Properties predicted by machine learning for possibly hypothetical materials.

compound	space group	theory	interband imaginary permittivity ε″ at 1.5 eV
Mg2AgGa3	Pmm2	ML-r²SCAN	28.2
LaAg6Si2	P4/mmm	ML-r²SCAN	18.6
Nb2Co	P-3m1	ML-r²SCAN	45.2
In4IrCu2Al	Cmcm	ML-r²SCAN	32.9
YTa2Ir3	P4/mmm	ML-r²SCAN	19.9
Ta2Rh3As3	Ibam	ML-r²SCAN	23.9
CdPd4Al2	P63/mmc	ML-r²SCAN	15.2
SrIrGa2	Cmcm	ML-r²SCAN	20.4